ML estimates for real and hypothetical materials (not first-principles results):

According to ML-r2SCAN+rVV10, Na2InIrS2O2 (P-43m) has a r2SCAN-BTE orientationally averaged lattice thermal conductivity at room temperature in the isotopically pure limit of 4.1 W/(m·K).

At the ML-HSE06 level, the (111) facet of C2H4N4O3S (P2_1/c) (from the bulk band edges) shows a VBM depth below vacuum of 7.69 eV.